Estimates, from a fitted model

# ML-estimated band gap [electronvolts]; ML-estimated highest phonon frequency [meV]
SrMnSi4O10 | 4.83 141
BaSiAg2Se3S | 1.95 58.7
K3Ga3IrBr15 | 2.91 35.3
GdGaCdO4 | 3.86 82.4
Co2.96In0.04O4 | 1.49 82.6
Lu3WO6Br3 | 3.32 102
BaSn0.93Al0.07O3 | 3.41 88.3
La4GaSbSe9 | 1.57 31.4